Machine-learning estimates for known or invented materials (not first-principles results).

Crystal; Space group; Functional; Static k value
Pr₂SeF₄; No. 166; ML-r²SCAN; 14.4
La2Sn2O7; P-1; ML-r²SCAN; 15.5
Tb₂SrTe₄; No. 38; ML-r²SCAN; 17.5
MgAcB₃O₇; No. 67; ML-r²SCAN; 11.6
Ba6TeS5; C2/m; ML-r2SCAN and r2SCAN+rVV10; 13.3
ZnLi₂H₆; No. 225; ML-r²SCAN; 14.3
Cr₂CuCaSr₂H₁₄; No. 15; ML-r2SCAN+U and HSE06; 11.2
Ti₄ScBiBa₄O₁₅; No. 2; ML-r²SCAN; 42.5
NpS₂; No. 225; ML-r2SCAN and PBEsol+U; 23.9
Mg3VN3; Cmcm; ML-r²SCAN; 18.1
Fr2Rb2Yb2CdBr12; P-1; ML-r2SCAN and r2SCAN+rVV10; 7.7
Pr₃CBr₅; No. 12; ML-r2SCANh; 10.7
TiCuGdLuO₆; No. 7; ML-r2SCAN+U, with HSE06's ε∞; 32.2
Sn₂Ca₃O₇; No. 159; ML-r2SCANh; 13.6
W₃PbTiO₁₂; No. 65; ML-r2SCAN, with HSE06's ε∞; 81
Fe2NbWO6; P21/c; ML-r2SCAN+U and HSE06; 28.8